Values estimated by a neural network for known or invented materials (not simulated directly):

ML-r²SCAN + SOC gives ordered CdS0.75Se0.25 (P-43m, #215) a valence spin splitting of 0.00 meV.
ML-r²SCAN + SOC predicts that Sr9Lu4Sc2Br6O15 (Cm, #8) has a valence spin splitting of 0.02 meV.
ML-r²SCAN + SOC gives Cr2Se9 (P-1, #2) a valence spin splitting of 0.00 meV.
ML-r²SCAN + SOC gives ordered SrBr0.5Cl1.5 (P-4m2, #115) a valence spin splitting of 0.02 meV.
ML-r²SCAN + SOC predicts that Rb2Li2HfO4 (C2/m, #12) has a valence spin splitting of 0.00 meV.
ML-r²SCAN + SOC gives Rb3BeH5 (I4/mcm, #140) a valence spin splitting of 0.00 meV.
ML-r²SCAN + SOC gives Ba5(PO4)2(SO4)S (Pm, #6) a valence spin splitting of 0.02 meV.
ML-r²SCAN + SOC gives LiEuTeO5 (C2/c, #15) a valence spin splitting of 0.00 meV.
ML-r²SCAN + SOC gives CdNiO2 (Pna21, #33) a valence spin splitting of 0.01 meV.
ML-r²SCAN + SOC gives K4Rb2NaHBr8 (P-1) a valence spin splitting of 0.00 meV.
ML-r²SCAN + SOC gives BeB2O4 (I-42d, #122) a valence spin splitting of 0.01 meV.
ML-r²SCAN + SOC gives Ag2Be2SnS5 (P21/c, #14) a valence spin splitting of 0.00 meV.
ML-r²SCAN + SOC gives Si2F5N2I (Cmc21) a valence spin splitting of 0.16 meV.
ML-r²SCAN + SOC gives TbNbO4 (I41/amd, #141) a valence spin splitting of 0.00 meV.
ML-r²SCAN + SOC gives K3CaMgPbCl9 (P21/c, #14) a valence spin splitting of 0.00 meV.
ML-r²SCAN + SOC gives PSnF5 (Immm) a valence spin splitting of 0.00 meV.
ML-r²SCAN + SOC gives XeBr2 (Pmc21) a valence spin splitting of 12.89 meV.
ML-r²SCAN + SOC predicts that Rb2CaHgCl6 (R-3) has a valence spin splitting of 0.00 meV.
ML-r²SCAN + SOC gives AmSc(PO4)2 (P-3m1, #164) a valence spin splitting of 0.00 meV.
ML-r²SCAN + SOC predicts that NiH28C18N20 (P3) has a valence spin splitting of 0.01 meV.
ML-r²SCAN + SOC predicts that TlH3Sb4O12 (P1, #1) has a valence spin splitting of 1.45 meV.
ML-r²SCAN + SOC predicts that BaSe3 (P21212, #18) has a valence spin splitting of 12.37 meV.
ML-r²SCAN + SOC gives KCaBe3F9 (P-6c2, #188) a valence spin splitting of 0.22 meV.
ML-r²SCAN + SOC gives Cu2Mn3Cl8 (C2/m, #12) a valence spin splitting of 0.00 meV.